ML-r2SCAN meta-GGA predicts that a-ZrO2 with a largely disordered Cu3Ba overlayer, with 4.5 O/nm² at the interface (remark: a learned potential made the glass; this method failed a lab check) has an effective gate work function φ_m,eff of 3.71 eV.
ML-r2SCAN meta-GGA predicts that a-ZrO2 with a Co3Ru overlayer (remark: a learned potential made the glass; this method failed a lab check) has an effective gate work function φ_m,eff of 4.43 eV.